# A fitted model's guesses for possibly hypothetical materials (not simulated directly)

When orthorhombic PtCu8Ga6Ca3Sr (space group Fmmm) is calculated with ML-r2SCAN, the modulus of elasticity in shear is 35.7 GPa.

When triclinic La2SrSi3O10 (space group P-1) is calculated with ML-r2SCAN+rVV10, the modulus of elasticity in shear is 42.0 GPa.

When tetragonal Ir2Rh2NbTi2 (space group I4/mmm) is calculated with ML-r2SCAN, the modulus of elasticity in shear is 85 GPa.

We ran ML-r2SCAN on cubic TeIr2Pd6Se2 (space group F-43m) and found that its modulus of elasticity in shear is 32.1 GPa.